Crystal & Functional & Remark & Work of separation [J/m²] \\
\hline
Nb(110) on MgF2(110) (rutile structure) & ML-r2SCAN+rVV10 & this method failed a lab check & 0.81 \\
Pd(001)/WSi-terminated W$_5$Si$_3$(110) interface & ML-r2SCAN+rVV10 & this method failed a lab check & 5.04 \\
Cu(111)/brookite-structured TiO$_2$(001) interface & ML-r2SCAN+rVV10 & this method failed a lab check & 0.97 \\
CuZn(110)/Pt$_2$Si(101) interface & ML-r2SCAN+rVV10 & this method failed a lab check & 2.73 \\
Ag(001)/Al$_2$SiO$_5$(101) interface & ML-r2SCAN+rVV10 & this method failed a lab check & 0.60 \\
NiAl(110)/WO$_3$(010) interface & ML-r2SCAN+rVV10 & this method failed a lab check & 0.89 \\
Ni(111)/SrO-terminated SrTiO$_3$(001) interface & ML-r2SCAN+rVV10 & this method failed a lab check & 1.04 \\
Cu(001) on VN(001) (rock salt structure) & ML-r2SCAN+rVV10 & this method failed a lab check & 1.88 \\
Cu(111)/Sn-terminated CaSnO$_3$(010) interface & ML-r2SCAN+rVV10 & this method failed a lab check & 1.64 \\
Ce(001)/Ta-terminated ε-TaN-structured TaN(0001) interface & ML-r2SCAN+rVV10 & this method failed a lab check & 3.96 \\
NiAl(110)/Mo$_2$N(100) interface & ML-r2SCAN+rVV10 & this method failed a lab check & 3.09 \\
Pd(001)/Si-terminated Ti$_3$SiC$_2$(0001) interface & ML-r2SCAN+rVV10 & this method failed a lab check & 4.73 \\
CoAl(110)/LiCl(110) interface & ML-r2SCAN+rVV10 & this method failed a lab check & 0.53 \\
CoAl(110) on MoC(10−11) (tungsten carbide structure) & ML-r2SCAN+rVV10 & this method failed a lab check & 3.60 \\
Ni(111)/VSi-terminated V$_3$Si(001) interface & ML-r2SCAN+rVV10 & this method failed a lab check & 4.65 \\
Ga(010)/Ti-terminated Ti$_5$Si$_3$(10$\bar{1}$1) interface & ML-r2SCAN+rVV10 & this method failed a lab check & 2.83 \\